crystal & symmetry & system & functional & remark & result \\
\hline
hexagonal FeVAlN & #186 & (10-10) face & ML-r2SCAN meta-GGA & - & work function 4.13 eV \\
monoclinic BaSr$_{2}$Zr$_{3}$O$_{9}$ & #9 & strontium-site vacancy (V$_{\mathrm{Sr}}$), under the most favorable growth conditions for the defect & ML-r2SCAN with HSE06 band edges & further charges may be stable & formation energy with Fermi level in mid gap 0.35 eV \\
rhombohedral Cs$_{4}$ZnP$_{2}$ & #166 & - & ML-r2SCAN+rVV10 & - & mean electron mass 0.35 m_e \\
monoclinic MgBi$_{2}$F$_{8}$ & #12 & - & ML-r2SCAN+rVV10 & - & hole mass 2.15 m_e \\
AgMg(110) on ZrO$_{2}$(001) (baddeleyite type) & - & - & ML-r2SCAN+rVV10 & this method failed a lab check & work of separation 1.30 J/m² \\
In0.75Ga0.25As0.8125Sb0.1875/In0.9375Al0.0625As0.875Sb0.125 on InAs(001) & - & - & ML-HSE06 + spin-orbit coupling & this method failed a lab check & hole barrier from the first layer into the second 0.08 eV \\
monoclinic CuPtTe$_{4}$ & #14 & (20-1) face & ML-r2SCAN meta-GGA & - & surface energy 0.30 J/m2 \\
monoclinic Li$_{4}$CrSbO$_{6}$ & #5 & (101) face & ML-r2SCAN meta-GGA & - & ionization energy 4.38 eV \\
orthorhombic KZnScTe$_{3}$ & #63 & - & ML-r2SCAN meta-GGA & - & hole mass 0.38 m_e \\
Ca2Ni3Pt & R-3m & - & ML-r2SCAN meta-GGA & - & estimated band gap 0.00 eV \\
tetragonal Zn$_{2}$SiSe$_{4}$ & #82 & antimony substituting for selenium (Sb$_{\mathrm{Se}}$) & ML-r2SCAN with HSE06 band edges & further charges may be stable & transition level above valence band (0/-1) 1.51 eV \\
CuZn on O-terminated diamond(111) & - & - & ML-r2SCAN with HSE06 band edges & this method failed a lab check & electron barrier 4.18 eV \\
hexagonal CuI(11-20) on trigonal SiO$_{2}$(10-11), coincidence cell 3 & - & - & ML-r2SCAN+rVV10 with HSE06 band edges & - & valence offset (film less substrate) 3.78 eV \\
orthorhombic NaNbB$_{2}$O$_{6}$ & #29 & temp. 300 K & ML-r2SCAN meta-GGA & - & isotopically pure lattice thermal conductivity 2.01 W/(m K) \\
SnBi4S7 & C2/m & (111) surface & ML-r2SCAN meta-GGA & - & surface energy 0.25 J/m2 \\
rhombohedral Y$_{7}$H$_{2}$O$_{7}$F$_{5}$ & #146 & - & ML-r2SCAN meta-GGA & without LO-TO splitting & top optical phonon 1328 cm-1 \\
orthorhombic TiNb$_{11}$CoSiRu$_{2}$ & #65 & - & ML-r2SCAN+rVV10 & - & bulk modulus 199 GPa \\
Fe$_{3}$Os on a-HfO$_{2}$, with 7 interfacial O atoms per nm² & - & - & ML-r2SCAN meta-GGA & a learned potential made the glass & unrelaxed work of separation 2.47 J/m² \\
AlAs$_{1-x}$Sb$_{x}$ (x = 0.75)/GaSb, strained to InP (001) & - & - & ML-HSE06 + spin-orbit coupling & this method failed a lab check & hole barrier from the first layer into the second -0.66 eV \\
amorphous Ge25Si36Sb14Te25 & - & - & ML-r2SCAN meta-GGA & a learned potential made the glass & static dielectric constant 20.9 \\
CuZn(110) on zircon-type YVO$_{4}$(100) & - & - & ML-r2SCAN+rVV10 & this method failed a lab check & work of separation 0.61 J/m² \\
double-layer Mg$_{2}$Al$_{2}$Te$_{5}$ & - & - & ML-r2SCAN+rVV10 & this method failed a lab check & work of separation 0.227 J/m² \\
cubic K$_{2}$BiNpO$_{6}$ & #225 & - & ML-r2SCAN meta-GGA & - & hole mass 1.35 m_e \\
tetragonal Zn$_{4}$As$_{2}$Se & #122 & lithium substituting for zinc (Li$_{\mathrm{Zn}}$) & an ML model of the study of a defect (r2SCAN+rVV10, against HSE06's band edges, with one trapped carrier's self-interaction removed) & further charges may be stable & defect's formation energy in mid-gap, under the growth that favours it 0.14 eV \\
amorphous Sb32Ga7Te16Se45 & - & - & ML-r2SCAN+D3 & a learned potential made the glass & estimated gap without tail states 1.34 eV \\
RbIn4As2PS9 & P1 & - & ML-r2SCAN meta-GGA & - & bulk modulus 17.7 GPa \\
orthorhombic Ta$_{2}$Zn$_{5}$CdO$_{11}$ & #28 & - & ML-r2SCAN, quasi-harmonic to first order & - & mean linear thermal expansion at 300 K by r2SCAN 5.3 10⁻⁶/K \\
LaPt$_{5}$ on a Cd$_{2}$SeTe(001) substrate & - & - & ML-r2SCAN meta-GGA & - & interface energy 0.32 J/m² \\
cubic Pr$_{3}$LuO$_{6}$ & #206 & nitrogen substituting for oxygen (N$_{\mathrm{O}}$) & an ML model of the study of a defect (r2SCAN, against HSE06's band edges) & further charges may be stable & defect's formation energy in mid-gap, under the growth that favours it 1.86 eV \\
orthorhombic Y$_{6}$Cu$_{2}$Bi & #71 & (001) face & ML-r2SCAN meta-GGA & - & surface energy 1.01 J/m2 \\
a-(ZrO$_{2}$)$_{0.68}$(MgO)$_{0.27}$(SiO$_{2}$)$_{0.05}$ & - & - & ML-r2SCAN meta-GGA & a learned potential made the glass & static dielectric constant 19.9 \\
cubic PbSe(110) grown on orthorhombic perovskite NaMgF$_{3}$(001) & - & - & ML-r2SCAN+rVV10 & this method failed a lab check & work of separation 0.40 J/m² \\